Rough figures, taken from calculations and perturbed at random.

Approximate HSE06 predicts the metastable (1-/0) thermodynamic transition level above the valence band edge for the V_Zr–F_O pair in zircon-type ZrSiO₄ to be 1.65 eV.
With the approximate r2SCAN functional, the 3D migration energy E_m (upper bound) for carbon diffusing interstitially in rutile germanium oxide (P4₂/mnm, charge state +4) works out to about 2.86 eV.
With the approximate r2SCAN functional, the pairing energy ((Ca_Al-O_N)[1+] formed from Ca_Al[0] + O_N[1+], positive if bound) for the O_N–Ca_Al pair in AlN (aluminum nitride) works out to about 1.00 eV.
For cubic LaAlO₃(110)/cubic RuSi(110), the ideal work of separation expected from approximate r²SCAN+rVV10 is 2.0 J/m².
The entry for the IrGa/GaN(0001) contact (remark: this method failed its lab check) records the approximate r²SCAN with HSE06 band edges n-type Schottky barrier height as 0.22 eV.
For the (1+/2+) thermodynamic transition level above the valence band edge for the Zn_Ga–W_In pair in InGaZnO₄ (IGZO) (P2/m, ordered alloy phase), the approximate HSE06 value is about 1.79 eV.
For a crystalline Ti₃NbN₄/HfO₂ gate stack, with 4.5 O/nm² at the interface (remark: a learned potential made the glass), approximate r2SCAN gives the work of adhesion W_ad for rigid separation as about 4.76 J/m².
